Estimates for ideal, clean interfaces

{"compound": "hexagonal ruthenium(10-10) on tetragonal Zr3Te(110)", "method": "ML-r2SCAN+rVV10", "work of separation [J/m²]": 5.2}
{"compound": "face-centered cubic thorium(111) on face-centered cubic rhodium(111)", "method": "ML-r2SCAN+rVV10", "work of separation [J/m²]": 5.08}
{"compound": "P4/mbm Nb3B2(110) on Pnma LaGaO3(001)", "method": "ML-r2SCAN+rVV10", "remark": "this method failed a lab check: work of separation", "work of separation [J/m²]": 2.84}
{"compound": "tetragonal molybdenum dioxide (100) on rhombohedral molybdenum disulfide (0001)", "method": "ML-r2SCAN+rVV10", "remark": "this method failed a lab check: work of separation", "work of separation [J/m²]": 0.27}
{"compound": "titanium disilicide (111) [Fddd] on trigonal MgAl2C2(0001)", "method": "ML-r2SCAN+rVV10", "remark": "this method failed a lab check: work of separation", "work of separation [J/m²]": 1.42}
{"compound": "Pnma TiSi(001) on I-42d CuGaS2(101)", "method": "ML-r2SCAN+rVV10", "remark": "this method failed a lab check: work of separation", "work of separation [J/m²]": 1.28}
{"compound": "cubic trivanadium silicide (100) on tetragonal CoPt(001)", "method": "ML-r2SCAN+rVV10", "work of separation [J/m²]": 4.67}
{"compound": "P6/mmm YSi2(11-20) on P4/nmm SrHCl(001)", "method": "ML-r2SCAN+rVV10", "remark": "this method failed a lab check: work of separation", "work of separation [J/m²]": 0.41}
{"compound": "pyrite-type palladium diarsenide (100) on tetragonal tin monoxide (001)", "method": "ML-r2SCAN+rVV10", "remark": "this method failed a lab check: work of separation", "work of separation [J/m²]": 0.65}
{"compound": "hexagonal molybdenum phosphide (0001) on FeSi-type PdGa(110)", "method": "ML-r2SCAN+rVV10", "work of separation [J/m²]": 4.01}
{"compound": "tetragonal tin(101) on hexagonal nickel antimonide (0001)", "method": "ML-r2SCAN+rVV10", "work of separation [J/m²]": 2.72}
{"compound": "fluorite-type PtIn2(111) on cubic Ba3SnO(111)", "method": "ML-r2SCAN+rVV10", "work of separation [J/m²]": 1.58}